Approximate values: calculated results with some random noise added.

The approximate HSE06 hybrid DFT value of the binding energy (positive if they attract) (between neutral defects) for F on O's site next to Zr on In's site in bixbyite In2O3 (Ia-3) is about -0.1 eV.
According to approximate HSE06 hybrid DFT, the binding energy (positive if they attract) (between neutral defects) for N on O's site next to Zr on Sc's site in cubic Sc2O3 (Ia-3) equals about 3.8 eV.
In the case of Sn on Ga's site next to Sn on Ga's site in InGaZnO4 (P2/m, an ordered alloy), the binding energy (positive if they attract) (between neutral defects) from approximate HSE06 hybrid DFT is about -0.32 eV.
For reference, the approximate HSE06 hybrid DFT binding energy (positive if they attract) (between neutral defects) for the Al–Ga complex (Al_Hf–Ga_Hf) in HfZrO4 (HZO) (Pc, chemically ordered alloy) (remark: the host may rearrange around Al_Hf–Ga_Hf(0)) is about 1.7 eV.
Density functional theory with approximate HSE06 hybrid DFT puts the binding energy (positive if they attract) (between neutral defects) for the Ge–Zn complex (Ge_Al–Zn_Al) in corundum (aluminum oxide) at about 5.05 eV.
The approximate HSE06 hybrid DFT number for the binding energy (positive if they attract) (between neutral defects) of the Si–Si complex (Si_Zr–Si_Zr) in monoclinic zirconium dioxide (P2_1/c) is about 0.78 eV.
Entry for Nb on Hf's site next to interstitial F in monoclinic HfO2 (P21/c) (remark: Nb_Hf–F_i can rearrange into a lower defect; the host may rearrange around F_i(0); F_i can rearrange into a lower defect): approximate HSE06 hybrid DFT binding energy (positive if they attract) (between neutral defects) = 3.10 eV.
When the F–vacancy complex (F_O–V_Ge) in tetragonal germania (remark: the host may rearrange around F_O–v_Ge(0); F_O–v_Ge can rearrange into a lower defect; v_Ge(0) can rearrange into a lower defect; the host may rearrange around v_Ge(0); v_Ge can rearrange into a lower defect) is treated with approximate HSE06 hybrid DFT, the binding energy (positive if they attract) (between neutral defects) is about 3.54 eV.
Within the approximate HSE06 hybrid DFT approximation, the binding energy (positive if they attract) (between neutral defects) for the Al–Si complex (Al_Hf–Si_Hf) in ferroelectric orthorhombic hafnia takes the value 1.11 eV.
The entry for the B–H complex (B_Si–H_i) in β-silicon nitride (P6_3/m) records the approximate HSE06 hybrid DFT binding energy (positive if they attract) (between neutral defects) as 4.75 eV.
We report the approximate HSE06 hybrid DFT binding energy (positive if they attract) (between neutral defects) for Al on Sn's site next to In on Sn's site in rutile SnO2 (P42/mnm) as 1.13 eV.
The approximate HSE06 hybrid DFT functional places the binding energy (positive if they attract) (between neutral defects) for the F–vacancy complex (F_O–V_Ti) in tetragonal STO (I4/mcm) (remark: sensitive to the host's soft mode; the perfect host can distort, which the reference lacks; the host may rearrange around F_O–v_Ti(0); F_O–v_Ti can rearrange into a lower defect; the host may rearrange around v_Ti(0); v_Ti can rearrange into a lower defect) at 2.43 eV.
The binding energy (positive if they attract) (between neutral defects) for C on S's site next to N on S's site in 2H-MoS2 (P63/mmc), according to approximate HSE06 hybrid DFT, is about 0.80 eV.
If you need the binding energy (positive if they attract) (between neutral defects) for the Sc–vacancy complex (Sc_Ce–V_O) in ceria (cerium dioxide) (Fm-3m) (remark: a lower state of Sc_Ce–v_O(0) may be missing; a lower state of v_O(0) may be missing), approximate HSE06 hybrid DFT gives 2.5 eV.
